Estimates, from a fitted model

For each compound: ML-estimated Debye characteristic temperature [K]; ML-estimated shear modulus [GPa]
Re3Sb5Y2: 267 55
NaGe2As2: 245 21
CaPt2Sn2: 184 23
Ce2Zr2Al: 213 26
KMnSe2: 187 11
B2NNi2Y: 508 90
cubic GaPdS (P213): 288 40
B2LaN3Ni2Zr6: 428 100
Tb3Tl3InAg9Se12: 165 17
BLaNiO: 394 58
InSe2Ta: 167 22
tetragonal AsCoOYb (P4/nmm): 274 48
B5F8Hf2In: 266 21
Ca0.3Sr0.7Pt3P: 210 57
MnCdSi: 334 49
Co5.94Fe0.06Mo6C: 477 120
tetragonal CaPdSi3 (I4mm): 383 41
In4O3: 272 32
YbPdAs2: 230 36
YIn0.18Si2.82Ni: 450 73
Ni3Ti5: 371 52
Sc2Te4Re3: 199 29
B2CrRh5Sr2: 310 62
Co2HfSi: 406 100
Ca2Cr3O2Sb2: 294 43
NiSi2Sr: 410 52
I4/mmm TiSbRh: 331 58
orthorhombic CoNiP3 (Cmmm): 526 90
InPd2Ti: 238 36
CoGa2Y: 332 49
cubic Se2Sr (Fd-3m): 231 22
Al10Co2Lu: 481 73